Q: What does ML-r2SCAN+rVV10 with HSE06 band edges give for V_S in Mg15PdS16 (Im-3m) (remark: further charges may be stable)?
A: The transition level ε(0/−1) measured from the VBM is 2.07 eV.

Task: estimate the ML model of a dielectric-dependent hybrid with spin–orbit coupling result for β-Al1.25In0.5Ga0.25O3/β-Al1.25In0.25Ga0.5O3 on β-Lu2O3(001) (remark: this method failed a lab check).
Answer: conduction band offset (β-Al1.25In0.25Ga0.5O3 relative to β-Al1.25In0.5Ga0.25O3) 0.19 eV

Q: What does ML-DFT (r2SCAN) give for B2Nb2Ru (P4/mbm)?
A: The plasma energy is 3.86 eV.

Q: What does ML-HSE06 with spin–orbit coupling give for Cd0.25Zn0.75O/Al0.1875Ga0.8125N on InN(0001) (remark: this method failed a lab check)?
A: The valence band offset (Cd0.25Zn0.75O relative to Al0.1875Ga0.8125N) is 0.02 eV.

Q: What does ML-r2SCAN+rVV10 give for C14H10SnN12Pt2 (P2_1/c)?
A: The estimated band gap is 2.32 eV.

Task: estimate the ML-DFT (r2SCAN) result for Hf2Ir3Ni2 (P21212).
Answer: bulk modulus 242 GPa

Task: estimate the ML-DFT (r2SCAN) result for Rb2SeO4 (dirubidium selenate) (Pnma).
Answer: ε(0) 6.7

Task: estimate the ML-RPBE result for the (001) surface of Fe4Ni7Pd (P-1).
Answer: S adsorption energy (RPBE) -1.64 eV

Task: estimate the ML-r2SCAN+rVV10 with HSE06 band edges result for a P-3m1 MgCl2 (0001)/Pm-3m BaZrO3 (100) heterostructure.
Answer: valence band offset (MgCl2 relative to BaZrO3) -2.93 eV

Task: estimate the ML-DFT (r2SCAN) result for Cu3Si (tricopper silicide) (C2/m).
Answer: bulk modulus 161 GPa

Q: What does ML-DFT (r2SCAN) give for Ag3Au3Cu2Fe2Se7 (P2_1) (remark: without LO-TO splitting)?
A: The top zone-centre optical mode is 271 cm⁻¹.

Task: estimate the ML-hybrid DFT (HSE06) result for the CaP2SrTe6(1 0 0) surface (P2_1/c) (from the bulk band edges).
Answer: E_vac − E_VBM 5.41 eV

Task: estimate the ML-DFT (r2SCAN) result for PdGa on SiGe(001).
Answer: γ_int 0.87 J m⁻²

Task: estimate the ML-r2SCAN+rVV10 result for KBiO3 (potassium bismuthate) (Pm-3m).
Answer: ΔH_f -1.28 eV per atom

Task: estimate the ML-r2SCAN+rVV10 result for LaRb3Se6Y2 (C2/m).
Answer: ΔH_f -2.06 eV per atom

Task: estimate the ML-r2SCAN+rVV10 with HSE06 band edges result for the Ag (100)–1L BiOI interface (remark: this method failed a lab check).
Answer: φ_Bn -0.57 eV

Task: estimate the ML-r2SCAN+rVV10 with HSE06 band edges result for R-3c InF3 (0001) contacted by Fm-3m Pt (110) (remark: this method failed a lab check).
Answer: φ_Bn 1.75 eV

Q: What does ML-r2SCAN+rVV10 with HSE06 band edges give for P4_2/nmc HfO2 (001) contacted by R-3m PdCoO2 (01-15) (remark: this method failed a lab check)?
A: The φ_Bn is 2.60 eV.

Q: What does ML-DFT (r2SCAN) give for the PdPtY4(2 0 3) surface (Pnma)?
A: The vacuum work function is 3.18 eV.

Q: What does ML-r2SCAN+rVV10 give for a-Se0.53Na0.27Si0.2 (remark: a learned potential made the glass)?
A: The modulus of elasticity in tension is 19.8 GPa.

Q: What does ML-HSE06 on a learned potential's paths give for Mg migration by the interstitial mechanism in MgZn7Se8 (F-43m) (charge: 2, path: the easiest)?
A: The migration energy ΔE_m is 0.82 eV.

Q: What does ML-DFT (r2SCAN) give for Co2Nb2Pd3 (P3m1)?
A: The plasma energy is 2.84 eV.

Q: What does ML-r2SCAN+rVV10 give for a-Te0.56In0.22S0.22 (remark: a learned potential made the glass)?
A: The modulus of elasticity in tension is 24.6 GPa.

Task: estimate the ML-DFT (r2SCAN) result for Ca2Fe3Zn5 (P-4m2).
Answer: ΔH_f -0.03 eV per atom

Task: estimate the ML-r2SCAN+U result for Ca2Cd3Mn3O8 (P-1).
Answer: bulk modulus 132 GPa

Task: estimate the ML-r2SCAN+rVV10 result for O4S2SiW2 (P-1).
Answer: ΔH_f -1.88 eV per atom

Q: What does ML-DFT (r2SCAN) give for B in the W matrix (T = 850 K)?
A: The grain boundary segregation free energy is -3.39 eV.

Q: What does ML-DD-RSH-CAM give for Au on Hg's site in AgCuHgSiS4 (I-4) (remark: further charges may be stable)?
A: The transition level ε(+1/0) measured from the VBM is 0.48 eV.

Task: estimate the ML-DFT (r2SCAN) result for SSb2Sc4Sn (P-6m2).
Answer: shear modulus μ 41.5 GPa

Q: What does ML-r2SCAN+rVV10 give for Ba2GeS4 (I-42m)?
A: The bulk modulus is 36.7 GPa.

Task: estimate the ML-r2SCAN+rVV10 result for MnGe4H2O4·2H2O (P2_1/c).
Answer: bulk modulus 21.0 GPa

Task: estimate the ML-RPBE result for the FeNd4PrSb10Zn3(1 0 0) surface (P4mm).
Answer: CH3 adsorption energy (RPBE) 0.61 eV